Surrogate-model predictions

Within ML-predicted r²SCAN+rVV10, orthorhombic perovskite SrRuO3(100) deposited on hexagonal WS2(0001) (remark: this method failed a lab check: work of separation) is found to have an ideal work of separation of 0.8 J/m2. Within ML-predicted r²SCAN+rVV10, cubic FeRh(110) deposited on chalcopyrite CuAlTe2(001) (remark: this method failed a lab check: work of separation) is found to have an ideal work of separation of 1.6 J/m2. Within ML-predicted r²SCAN+rVV10, the Zr-terminated SrZrO3(101) (orthorhombic perovskite type)–In(101) interface (remark: this method failed a lab check: a work of adhesion's change between two substrates) is found to have an ideal work of separation of 0.7 J/m2. Within ML-predicted r²SCAN+rVV10, hexagonal NdGa2(0001) deposited on wurtz-stannite Cu2HgSiS4(010) (remark: this method failed a lab check: work of separation) is found to have an ideal work of separation of 2.1 J/m2. Within ML-predicted r²SCAN+rVV10, α-GaGeTe(0001) deposited on hexagonal LaSeF(0001) is found to have an ideal work of separation of 0.4 J/m2. trigonal Ti3O(10-10) deposited on orthorhombic Nb2C(100) was studied in ML-predicted r²SCAN+rVV10, where its ideal work of separation equals 4.2 J/m2. cubic Fe(111) deposited on zircon-type YVO4(100) was studied in ML-predicted r²SCAN+rVV10 (remark: this method failed a lab check: work of separation), where its ideal work of separation equals 1.6 J/m2. cubic LaRu2(110) deposited on C-type Dy2O3(110) was studied in ML-predicted r²SCAN+rVV10 (remark: this method failed a lab check: work of separation), where its ideal work of separation equals 2.1 J/m2. Within ML-predicted r²SCAN+rVV10, F-43m GaAs(110) on C2/m Gd3BiO3(100) is found to have an ideal work of separation of 1.2 J/m2. hexagonal Li3As(10-11) deposited on orthorhombic Zn2SnO4(100) [spinel (110)] was studied in ML-predicted r²SCAN+rVV10, where its ideal work of separation equals 2 J/m2. Within ML-predicted r²SCAN+rVV10, the SiC(110) (zinc blende structure)–Re(0001) interface (remark: this method failed its lab check) is found to have an ideal work of separation of 4 J/m2. Within ML-predicted r²SCAN+rVV10, fcc Pt(100) deposited on orthorhombic BaCu2Se2(101) (remark: this method failed a lab check: work of separation) is found to have an ideal work of separation of 2.5 J/m2. Within ML-predicted r²SCAN+rVV10, orthorhombic Pt2Ge3(100) deposited on NaCl-type LaBi(100) is found to have an ideal work of separation of 1.6 J/m2. Within ML-predicted r²SCAN+rVV10, fluorite-type NiSi2(111) deposited on zircon-type HfSiO4(101) (remark: this method failed a lab check: work of separation) is found to have an ideal work of separation of 1 J/m2. tetragonal LaCuOS(102) deposited on α-Ge3N4(10-10) was studied in ML-predicted r²SCAN+rVV10, where its ideal work of separation equals 1.5 J/m2. Pnma TiSi(210) on I4/mmm In(110) was studied in ML-predicted r²SCAN+rVV10, where its ideal work of separation equals 1.5 J/m2. tetragonal WSi2(101) deposited on tetragonal LaOBr(001) was studied in ML-predicted r²SCAN+rVV10 (remark: this method failed a lab check: work of separation), where its ideal work of separation equals 0.2 J/m2. Within ML-predicted r²SCAN+rVV10, Zn(0001) on Ti-ended TiB2(0001) (aluminium diboride structure) (remark: this method has passed no lab check, and failed one on pairs that react) is found to have an ideal work of separation of 3.5 J/m2. Fm-3m Yb(100) on P6/mmm AlB2(10-12) was studied in ML-predicted r²SCAN+rVV10, where its ideal work of separation equals 2.5 J/m2. Within ML-predicted r²SCAN+rVV10, hexagonal TiB2(10-11) deposited on orthorhombic Fe3C(110) is found to have an ideal work of separation of 4.3 J/m2. Sc(0001) on Re-ended ReB2(0001) (rhenium diboride structure) was studied in ML-predicted r²SCAN+rVV10 (remark: this method has passed no lab check, and failed one on pairs that react), where its ideal work of separation equals 4.5 J/m2. orthorhombic Si2N2O(110) deposited on hexagonal AlN(0001)A was studied in ML-predicted r²SCAN+rVV10, where its ideal work of separation equals 2.5 J/m2. CsCl-type YbIn(110) deposited on tetragonal Sn(100) was studied in ML-predicted r²SCAN+rVV10, where its ideal work of separation equals 1.5 J/m2. Within ML-predicted r²SCAN+rVV10, rhombohedral GeSb2Te4(0001) deposited on rhombohedral MgPdF6(0001) is found to have an ideal work of separation of 0.7 J/m2. Within ML-predicted r²SCAN+rVV10, cubic TaIr3(111) deposited on trigonal MgO2H2(0001) (remark: this method failed a lab check: work of separation) is found to have an ideal work of separation of 0.5 J/m2. Within ML-predicted r²SCAN+rVV10, TiO2(110) [P42/mnm] deposited on cubic AlSb(100) is found to have an ideal work of separation of 1.1 J/m2. trigonal Ce2N2Se(01-11) deposited on tetragonal TlInSe2(110) was studied in ML-predicted r²SCAN+rVV10, where its ideal work of separation equals 0.7 J/m2. Within ML-predicted r²SCAN+rVV10, tetragonal YB4(100) deposited on hexagonal Sc5Si3(0001) is found to have an ideal work of separation of 3.4 J/m2. Pbcn Mo2C(010) on R3m InGaZnO4(11-20) was studied in ML-predicted r²SCAN+rVV10 (remark: this method failed a lab check: work of separation), where its ideal work of separation equals 2.6 J/m2. Within ML-predicted r²SCAN+rVV10, trirutile MgSb2O6(101) deposited on orthorhombic SrCaGe(100) is found to have an ideal work of separation of 1.8 J/m2. Within ML-predicted r²SCAN+rVV10, the WB(110) (α-MoB type)–TiAl(101) interface (remark: this method has passed no lab check, and failed one on pairs that react) is found to have an ideal work of separation of 3.8 J/m2. Within ML-predicted r²SCAN+rVV10, cubic SrZrO3(100) deposited on tetragonal InGaAs2(001) [zincblende (100)] is found to have an ideal work of separation of 1.4 J/m2.